Estimated by a model fitted to DFT

ML-predicted HSE06 gives interstitial Cr next to interstitial Cu in C (Fd-3m) a binding energy for (Cr<sub>i</sub>-Cu<sub>i</sub>)[3+] from Cr<sub>i</sub>[2+] + Cu<sub>i</sub>[1+] (positive if bound) of -1.21 eV. ML-estimated HSE06 gives the oxygen-hafnium pair (O<sub>In</sub>–Hf<sub>In</sub>) in indium gallium zinc oxide (InGaZnO<sub>4</sub>) (P2/m) (ordered alloy) a binding energy for (Hf<sub>In</sub>-O<sub>In</sub>)[1+] from Hf<sub>In</sub>[1+] + O<sub>In</sub>[0] (positive if bound) of 0.5 eV. estimated HSE06 predicts that the nickel-indium pair (Ni<sub>i</sub>–In<sub>Zn</sub>) in cubic zinc(II) selenide has a binding energy for (In<sub>Zn</sub>-Ni<sub>i</sub>)[1+] from In<sub>Zn</sub>[1+] + Ni<sub>i</sub>[0] (positive if bound) of 0.08 eV. estimated HSE06 gives Ga on Al's site next to Sn on Al's site in wurtzite AlN (P63mc) a binding energy for (Ga<sub>Al</sub>-Sn<sub>Al</sub>)[1+] from Ga<sub>Al</sub>[0] + Sn<sub>Al</sub>[1+] (positive if bound) of 0 eV. ML-HSE06 gives the fluorine-cobalt pair (F<sub>i</sub>–Co<sub>i</sub>) in zinc-blende Si<sub>0.5</sub>Ge<sub>0.5</sub> (ordered alloy) a binding energy for (Co<sub>i</sub>-F<sub>i</sub>)[0] from Co<sub>i</sub>[1+] + F<sub>i</sub>[1-] (positive if bound) of 0.62 eV. ML-HSE06 predicts that N on O's site next to Zr on Ge's site in alpha-quartz GeO2 (P3121) has a binding energy for neutral defects (positive if bound) of -0.33 eV. surrogate HSE06 predicts that La on Mo's site next to Nb on Mo's site in 2H-MoS2 (P63/mmc) has a binding energy for (La<sub>Mo</sub>-Nb<sub>Mo</sub>)[1-] from La<sub>Mo</sub>[0] + Nb<sub>Mo</sub>[1-] (positive if bound) of 0.12 eV. estimated HSE06 gives Cd on Zn's site next to interstitial Li in wurtzite ZnO (P63mc) a binding energy for neutral defects (positive if bound) of 0.11 eV. estimated HSE06 gives the cobalt-lutetium pair (Co<sub>i</sub>–Lu<sub>B</sub>) in cubic boron monoarsenide a binding energy for (Lu<sub>B</sub>-Co<sub>i</sub>)[0] from Lu<sub>B</sub>[0] + Co<sub>i</sub>[0] (positive if bound) of 0.27 eV. ML-estimated HSE06 predicts that the hydrogen-scandium pair (H<sub>i</sub>–Sc<sub>B</sub>) in zinc-blende boron nitride has a binding energy for (Sc<sub>B</sub>-H<sub>i</sub>)[1-] from Sc<sub>B</sub>[0] + H<sub>i</sub>[1-] (positive if bound) of 0.95 eV. estimated HSE06 predicts that the hydrogen-beryllium pair (H<sub>i</sub>–Be<sub>Ga</sub>) in wurtzite gallium(III) nitride has a binding energy for neutral defects (positive if bound) of 4.43 eV. ML-estimated HSE06 gives the carbon-yttrium pair (C<sub>i</sub>–Y<sub>Zr</sub>) in monoclinic zirconium oxide (P2<sub>1</sub>/c) a binding energy for (Y<sub>Zr</sub>-C<sub>i</sub>)[0] from Y<sub>Zr</sub>[1-] + C<sub>i</sub>[1+] (positive if bound) of 0.47 eV. ML-HSE06 gives the selenium-nitrogen pair (Se<sub>O</sub>–N<sub>O</sub>) in theta-aluminium oxide a binding energy for neutral defects (positive if bound) of 0.35 eV. estimated HSE06 predicts that the zirconium-oxygen pair (Zr<sub>Ca</sub>–O<sub>F</sub>) in α-calcium difluoride has a binding energy for (O<sub>F</sub>-Zr<sub>Ca</sub>)[1-] from O<sub>F</sub>[1-] + Zr<sub>Ca</sub>[0] (positive if bound) of 0.48 eV. ML-estimated HSE06 predicts that the gallium-fluorine pair (Ga<sub>As</sub>–F<sub>As</sub>) in cubic gallium(III) arsenide has a binding energy for (F<sub>As</sub>-Ga<sub>As</sub>)[0] from F<sub>As</sub>[2+] + Ga<sub>As</sub>[2-] (positive if bound) of 1.41 eV. surrogate HSE06 predicts that the fluorine-manganese pair (F<sub>i</sub>–Mn<sub>Si</sub>) in zircon (ZrSiO<sub>4</sub>) has a binding energy for (Mn<sub>Si</sub>-F<sub>i</sub>)[1+] from Mn<sub>Si</sub>[1+] + F<sub>i</sub>[0] (positive if bound) of 1.06 eV. ML-HSE06 gives the manganese-vacancy pair (Mn<sub>i</sub>–V<sub>Ga</sub>) in monoclinic gallia a binding energy for (V<sub>Ga</sub>-Mn<sub>i</sub>)[0] from V<sub>Ga</sub>[2-] + Mn<sub>i</sub>[2+] (positive if bound) of 4.59 eV. ML-predicted HSE06 predicts that the sodium-magnesium pair (Na<sub>Hf</sub>–Mg<sub>Hf</sub>) in monoclinic hafnium dioxide (P2<sub>1</sub>/c) has a binding energy for (Mg<sub>Hf</sub>-Na<sub>Hf</sub>)[5-] from Mg<sub>Hf</sub>[2-] + Na<sub>Hf</sub>[3-] (positive if bound) of -1.1 eV. ML-predicted HSE06 gives As on In's site next to Ni on In's site in zinc-blende InP (F-43m) a binding energy for neutral defects (positive if bound) of 0.95 eV. ML-estimated HSE06 predicts that the tin-rhenium pair (Sn<sub>Ga</sub>–Re<sub>Ga</sub>) in zinc-blende gallium(III) antimonide has a binding energy for (Re<sub>Ga</sub>-Sn<sub>Ga</sub>)[2+] from Re<sub>Ga</sub>[1+] + Sn<sub>Ga</sub>[1+] (positive if bound) of -0.14 eV. ML-estimated HSE06 gives the tellurium-gallium pair (Te<sub>C</sub>–Ga<sub>Si</sub>) in 4H-carborundum (P6<sub>3</sub>mc) a binding energy for (Ga<sub>Si</sub>-Te<sub>C</sub>)[1-] from Ga<sub>Si</sub>[1-] + Te<sub>C</sub>[0] (positive if bound) of 0.39 eV. ML-HSE06 predicts that the tellurium-scandium pair (Te<sub>O</sub>–Sc<sub>Cu</sub>) in dicopper oxide (Cu<sub>2</sub>O) (Pn-3m) has a binding energy for neutral defects (positive if bound) of 0.33 eV. ML-estimated HSE06 predicts that the germanium-copper pair (Ge<sub>Y</sub>–Cu<sub>Y</sub>) in cubic yttrium(III) oxide (Ia-3) has a binding energy for neutral defects (positive if bound) of 3.69 eV. surrogate HSE06 predicts that C on O's site next to F on O's site in rhombohedral LaAlO3 (R-3c) has a binding energy for (C<sub>O</sub>-F<sub>O</sub>)[0] from C<sub>O</sub>[1-] + F<sub>O</sub>[1+] (positive if bound) of 0.31 eV.